Properties predicted by machine learning for materials that may not exist (not first-principles results):

Ir(001) on HfC(001) (rock salt structure); ML-r2SCAN+rVV10 (remark: this method failed a lab check); ideal work of separation (W_sep): 3.9 J m-2